# ML estimates for known or invented materials

compound & space group & functional & predicted band gap [eV] \\
\hline
V5Sc2Cs2Ge6 & P4 & ML-hybrid DFT (HSE06) & 0.00 \\
CdBi6O20P4 & P-1 & ML-hybrid DFT (HSE06) & 4.94 \\
AgScAc9B3Se20 & R3 & ML-hybrid DFT (HSE06) & 2.58 \\
Sr2OS & I-42d & ML-hybrid DFT (HSE06) & 3.66 \\